{"compound": "TaN on α-Ga2O3(11-20)", "method": "ML-r2SCAN with HSE06 band edges", "remark": "this method failed a lab check", "n-type Schottky barrier height [eV]": 0.32}
{"compound": "non-crystalline Se₈₀Sn₁₁Sb₉", "method": "ML-r2SCAN+rVV10", "remark": "a learned potential made the glass", "elastic modulus [GPa]": 16.0}
{"compound": "Zn₀.₀₆₂₅Cd₀.₉₃₇₅Se/CdSe₀.₈₇₅Te₀.₁₂₅ interface on GaSb(001)", "method": "ML-HSE06 + spin-orbit coupling", "remark": "this method failed a lab check", "barrier height for holes going from Zn₀.₀₆₂₅Cd₀.₉₃₇₅Se to CdSe₀.₈₇₅Te₀.₁₂₅ [eV]": -0.19}
{"compound": "ordered Na₄InGaTe₁.₅Se₁.₅", "space_group": "R3̄m, rhombohedral", "system": "(011̄5)-oriented surface", "method": "ML-r2SCAN+rVV10", "IP [eV]": 3.58}
{"compound": "CaBe2(PO4)2", "space_group": "P21/c", "method": "ML-DFT (r2SCAN)", "hole effective mass [m_e]": 10.6}
{"compound": "ScAg₄/AlN(101̄0)", "method": "ML-r2SCAN with HSE06 band edges", "remark": "this method failed a lab check", "n-type Schottky barrier height [eV]": 2.42}
{"compound": "P-4m2 AlGaAs2(001) [zincblende (100)] on P63/mmc YCuO2(11-22)", "method": "ML-r2SCAN+rVV10 with HSE06 band edges", "barrier height for holes going from AlGaAs₂ to YCuO₂ [eV]": 1.64}
{"compound": "KCdAsO4", "space_group": "Pnma", "system": "Cd migration by the vacancy mechanism, charge: 2, path: the easiest", "method": "ML-HSE06 on a learned potential's paths", "migration energy ΔE_m [eV]": 1.13}
{"compound": "In₀.₆₂₅Al₀.₃₇₅P/Zn₀.₈₁₂₅Cd₀.₁₈₇₅S₀.₇₅Te₀.₂₅ interface on Ge(110)", "method": "ML-HSE06 + spin-orbit coupling", "remark": "this method failed a lab check", "barrier height for holes going from In₀.₆₂₅Al₀.₃₇₅P to Zn₀.₈₁₂₅Cd₀.₁₈₇₅S₀.₇₅Te₀.₂₅ [eV]": 0.20}
{"compound": "LiBaYTe3", "space_group": "Cmcm", "method": "ML-DFT (r2SCAN)", "modulus of rigidity [GPa]": 18.8}
{"compound": "LaRh₂/Cd₂SeTe(001)", "method": "ML-DFT (r2SCAN)", "interfacial energy σ [J m-2]": -0.43}
{"compound": "TaPt2", "space_group": "P6/mmm", "system": "(21-30) surface", "method": "ML-DFT (r2SCAN)", "surface energy [J m-2]": 2.37}
{"compound": "CuIn₃P₂Te₂", "space_group": "P4̄m2, tetragonal", "system": "Cr replacing Cu", "method": "ML-r2SCAN+rVV10 with HSE06 band edges", "remark": "further charges may be stable", "E(0/1+) - E_VBM [eV]": 0.51}
{"compound": "TcSn₁₅Ge₃₂Si₁₆", "space_group": "P4̄, tetragonal", "method": "ML-DFT (r2SCAN)", "modulus of rigidity [GPa]": 46.5}
{"compound": "non-crystalline BO₀.₆₁N₀.₅₉", "method": "ML-r2SCAN+rVV10", "remark": "a learned potential made the glass", "per-atom formation energy [eV atom⁻¹]": -1.67}
{"compound": "fcc Au", "system": "dilute solid solution of zinc", "method": "ML-DFT (r2SCAN)", "enthalpy of solution from the pure element [eV]": -0.53}
{"compound": "β-In₀.₅Ga₁.₅O₃/β-Al₀.₂₅In₀.₂₅Ga₁.₅O₃ interface on β-Ga₂O₃(001)", "method": "an ML model of a dielectric-dependent hybrid + spin-orbit coupling", "remark": "this method failed a lab check", "barrier height for holes going from β-In₀.₅Ga₁.₅O₃ to β-Al₀.₂₅In₀.₂₅Ga₁.₅O₃ [eV]": 0.10}
{"compound": "crystalline Hf₃ReN₄ electrode on amorphous ZrO₂", "method": "ML-DFT (r2SCAN)", "remark": "a learned potential made the glass; this method failed a lab check", "Φ_m,eff [eV]": 4.15}
{"compound": "Cu₃As₂O₈", "space_group": "P1̄, triclinic", "system": "(001)-oriented surface", "method": "ML-DFT (r2SCAN)", "IP [eV]": 6.96}
{"compound": "non-crystalline La₂O₃-PbO-HfO₂-Ga₂O₃ (molar ratio 36:26.5:26.5:11)", "method": "ML-r2SCAN+rVV10", "remark": "a learned potential made the glass", "elastic modulus [GPa]": 74}
{"compound": "non-crystalline N₅₁Fe₂₂H₁₆Si₁₁ (density 2.367 g/cm³)", "method": "ML-DFT (r2SCAN)", "remark": "a learned potential made the glass", "zero-frequency dielectric constant": 11.4}
{"compound": "La", "space_group": "Fm3̄m, cubic", "system": "dilute solid solution of tin", "method": "ML-DFT (r2SCAN)", "enthalpy of solution from the pure element [eV]": -1.79}
{"compound": "WP₂/Si(001)", "method": "ML-DFT (r2SCAN)", "interfacial energy σ [J m-2]": 1.41}
{"compound": "Zr₅AlSi₂O", "space_group": "C2/c, monoclinic", "method": "ML-DFT-PBEsol", "electron-phonon resistivity at 300 K [μΩ cm]": 88}